A fitted model's guesses for materials that may not exist:

Calculations on the (111) face of Ba2DyNbS6 (space group Fm-3m, No. 225) (from the bulk band edges) with ML-r2SCAN (remark: 4f levels left out) yield a valence band maximum below the vacuum level of 4.2 eV.
Calculations on the (11-1) face of holmium orthovanadate (HoVO4) (space group P21/c, No. 14) (from the bulk band edges) with ML-HSE06 (remark: 4f levels left out) yield a valence band maximum below the vacuum level of 8.8 eV.
With ML-HSE06, we obtain for the (100) surface of C2H4FeF8O2 (space group P-1) (from the bulk band edges) a valence band maximum below the vacuum level of 7.9 eV.
Calculations on the (110) face of YAgW2O8 (space group C2/m, No. 12) (from the bulk band edges) with ML-r2SCAN yield a valence band maximum below the vacuum level of 6.7 eV.
Calculations on the (021) face of BaCa2(O2)3 (space group C2/c, No. 15) (from the bulk band edges) with ML-r2SCAN yield a valence band maximum below the vacuum level of 4.3 eV.
With ML-r2SCAN+U, we obtain for the (10-1) face of CaTcF6 (space group P-1, No. 2) (from the bulk band edges) a valence band maximum below the vacuum level of 7.8 eV.
Calculations on the (10-1) face of GaS2 (space group P-1, No. 2) (from the bulk band edges) with ML-r2SCAN+rVV10 yield a valence band maximum below the vacuum level of 5.8 eV.
With ML-r2SCAN, we obtain for the (100) face of PuNCl (space group P4/nmm, No. 129) (from the bulk band edges) a valence band maximum below the vacuum level of 4.8 eV.
Calculations on the (110) face of Sc3RhO6 (space group Ia-3, No. 206) (from the bulk band edges) with ML-r2SCAN yield a valence band maximum below the vacuum level of 4.7 eV.
With ML-r2SCAN+rVV10, we obtain for the (010) surface of C6H18N8O6S2 (space group P-1) (from the bulk band edges) a valence band maximum below the vacuum level of 5.7 eV.
Calculations on the (100) face of potassium copper trifluoride (KCuF3) (space group I4/mcm, No. 140) (from the bulk band edges) with ML-HSE06 yield a valence band maximum below the vacuum level of 8.1 eV.
With ML-r2SCAN, we obtain for the (001) face of HgBaVO4 (space group Pnma, No. 62) (from the bulk band edges) a valence band maximum below the vacuum level of 5.1 eV.
Calculations on the (100) face of K2TlPaSe4 (space group P2/m, No. 10) (from the bulk band edges) with ML-HSE06 yield a valence band maximum below the vacuum level of 4.1 eV.
Calculations on the (001) face of magnesium bromide chloride (MgBrCl) (space group Pnma, No. 62) (from the bulk band edges) with ML-r2SCAN+rVV10 yield a valence band maximum below the vacuum level of 7.9 eV.
Calculations on the (110) face of TlAgF2 (space group Pnnm, No. 58) (from the bulk band edges) with ML-r2SCAN yield a valence band maximum below the vacuum level of 5.4 eV.
Calculations on the (0001) face of ordered W0.25Mo0.75TeSe (space group P3m1, No. 156) (from the bulk band edges) with ML-r2SCAN+rVV10 yield a valence band maximum below the vacuum level of 4.9 eV.
Calculations on the (010) face of Cs2Ag2SnS4 (space group Fddd, No. 70) (from the bulk band edges) with ML-r2SCAN+rVV10 yield a valence band maximum below the vacuum level of 5.3 eV.
With ML-r2SCAN+rVV10, we obtain for the (012) face of Tl2Pd3Se4 (space group Fmmm, No. 69) (from the bulk band edges) a valence band maximum below the vacuum level of 5.1 eV.
Calculations on the (111) face of lanthanum hafnium oxide (La2Hf2O7) (space group Cmc21, No. 36) (from the bulk band edges) with ML-r2SCAN yield a valence band maximum below the vacuum level of 6.0 eV.
Calculations on the (100) face of ScGeTaO6 (space group P42nm, No. 102) (from the bulk band edges) with ML-HSE06 yield a valence band maximum below the vacuum level of 9.0 eV.
With ML-HSE06, we obtain for the (11-20) face of Ho3AgGeSe7 (space group P63, No. 173) (from the bulk band edges) (remark: 4f levels left out) a valence band maximum below the vacuum level of 5.3 eV.
With ML-HSE06, we obtain for the (100) face of BaTb2PdO5 (space group Pnma, No. 62) (from the bulk band edges) (remark: 4f levels left out) a valence band maximum below the vacuum level of 4.6 eV.
With ML-HSE06, we obtain for the (100) face of InZrSbO6 (space group P42nm, No. 102) (from the bulk band edges) a valence band maximum below the vacuum level of 9.0 eV.
With ML-HSE06, we obtain for the (0001) face of Pd3As2S6 (space group P-3m1, No. 164) (from the bulk band edges) a valence band maximum below the vacuum level of 6.2 eV.
Calculations on the (11-21) surface of SrAs (space group P-6m2) (from the bulk band edges) with ML-r2SCAN+rVV10 yield a valence band maximum below the vacuum level of 2.9 eV.
Calculations on the (110) surface of Zn3MoN4 (space group Pmn21) (from the bulk band edges) with ML-r2SCAN yield a valence band maximum below the vacuum level of 5.6 eV.
Calculations on the (0001) face of Sm2(SO4)3 (space group R-3c, No. 167) (from the bulk band edges) with ML-HSE06 (remark: 4f levels left out) yield a valence band maximum below the vacuum level of 8.7 eV.
With ML-HSE06, we obtain for the (100) face of NiMo3O10 (space group P21/c, No. 14) (from the bulk band edges) a valence band maximum below the vacuum level of 9.4 eV.
Calculations on the (10-11) surface of Sr2CuAgP2 (space group P-6m2) (from the bulk band edges) with ML-r2SCAN yield a valence band maximum below the vacuum level of 2.4 eV.
Calculations on the (11-20) face of CoCr(BO3)2 (space group R-3, No. 148) (from the bulk band edges) with ML-HSE06 yield a valence band maximum below the vacuum level of 8.4 eV.
Calculations on the (11-20) face of ScGaW2O8 (space group P-3m1, No. 164) (from the bulk band edges) with ML-r2SCAN+U yield a valence band maximum below the vacuum level of 7.0 eV.
With ML-HSE06, we obtain for the (211) face of In2SnS4 (space group Fd-3m, No. 227) (from the bulk band edges) a valence band maximum below the vacuum level of 5.6 eV.